Surrogate-model predictions

P63/mmc Mg(10-10) on Pm-3m ErMg(110) by ML-r²SCAN+rVV10 => work of interfacial separation 1.74 J/m²
cubic YB6(110)/cubic TlBr(110) by ML-r²SCAN+rVV10 (remark: this method failed a lab check: work of separation) => work of interfacial separation 1.14 J/m²
CuPd(110) on TaN-ended Ta2N(−12−11) (ε-Fe2N structure) by ML-r²SCAN+rVV10 (remark: this method has passed no lab check, and failed one on pairs that react) => work of separation (WoS) 3.91 J/m²
P-6m2 MoP(10-10) on Fd-3m Ag2MoO4(110) by ML-r²SCAN+rVV10 (remark: this method failed a lab check: work of separation) => work of interfacial separation 1.39 J/m²
orthorhombic MoP2(111)/chalcopyrite-type CuPN2(100) by ML-r²SCAN+rVV10 (remark: this method failed a lab check: work of separation) => work of interfacial separation 2 J/m²
orthorhombic AuSn4(001)/cubic MgPd(110) by ML-r²SCAN+rVV10 => work of interfacial separation 1.71 J/m²
α-Al(110)/hexagonal Ti(10-11) by ML-r²SCAN+rVV10 => work of interfacial separation 3.66 J/m²
tetragonal Ta3B2(100)/hexagonal Pt2Ge(10-10) by ML-r²SCAN+rVV10 => work of interfacial separation 4.42 J/m²
MoSi2-type TaNi2(110)/rhombohedral RbYS2(10-14) by ML-r²SCAN+rVV10 (remark: this method failed a lab check: work of separation) => work of interfacial separation 1.29 J/m²
P63mc MoN(11-20) on Pm-3m CuAu3(110) by ML-r²SCAN+rVV10 => work of interfacial separation 2.69 J/m²
cubic K2SnCl6(110)/cubic CsAu(110) by ML-r²SCAN+rVV10 => work of interfacial separation 0.27 J/m²
Pm-3m YbHg(110) on P63mc AlN(11-20) by ML-r²SCAN+rVV10 (remark: this method failed a lab check: work of separation) => work of interfacial separation 1.41 J/m²
hexagonal Hf(10-10)/zircon-type HfSiO4(110) by ML-r²SCAN+rVV10 (remark: this method failed a lab check: work of separation) => work of interfacial separation 1.97 J/m²
cubic TbHg(111)/rhombohedral Ni3C(01-12) by ML-r²SCAN+rVV10 => work of interfacial separation 3.63 J/m²
cubic YH2(110)/orthorhombic RuAs2(001) by ML-r²SCAN+rVV10 (remark: this method failed a lab check: work of separation) => work of interfacial separation 2.72 J/m²
cubic TaN(100)/rhombohedral RbLaS2(0001) by ML-r²SCAN+rVV10 (remark: this method failed a lab check: work of separation) => work of interfacial separation 0.25 J/m²
Fm-3m VN(100) on C2/m CuNbO3(110) by ML-r²SCAN+rVV10 (remark: this method failed a lab check: work of separation) => work of interfacial separation 1.07 J/m²
hexagonal Dy(10-10)/tetragonal FePt(001) by ML-r²SCAN+rVV10 => work of interfacial separation 3.8 J/m²
P63/mmc Be(10-10) on Fm-3m Cu(110) by ML-r²SCAN+rVV10 => work of interfacial separation 3.32 J/m²
rhombohedral RbErS2(0001)/trigonal BaMg2Sb2(0001) by ML-r²SCAN+rVV10 => work of interfacial separation 0.21 J/m²
C2/m Pt3Si(110) on Pm-3m LaMg(110) by ML-r²SCAN+rVV10 => work of interfacial separation 3.79 J/m²
Pnma NdRhO3(001) on I-42d CuBS2(110) by ML-r²SCAN+rVV10 => work of interfacial separation 0.92 J/m²
perovskite NdGaO3(110)/rhombohedral ScCl3(0001) by ML-r²SCAN+rVV10 => work of interfacial separation 0.37 J/m²
rhombohedral Y2C(0001)/body-centered tetragonal In(110) by ML-r²SCAN+rVV10 => work of interfacial separation 2.23 J/m²